Surrogate-model predictions for real and hypothetical materials.

formula  space group  functional  effective mass of holes [m₀]
Cu₂AgPO₄  P2/c, no. 13  ML-r2SCAN+rVV10  3.18
AlRbH₂  P-42m, no. 111  ML-r2SCAN  0.70
AsOBr  C2, no. 5  ML-r2SCAN+rVV10  1.30
CH₃O₃AsPb  C2, no. 5  ML-r2SCAN+rVV10  1.91